compound, symmetry, functional, bulk modulus B_0 [GPa]
cubic Ba16Ga8TaN7O48, Fm-3m, ML-r²SCAN, 126
tetragonal Li3VS4, I-42m, ML-r2SCAN+rVV10, 33.7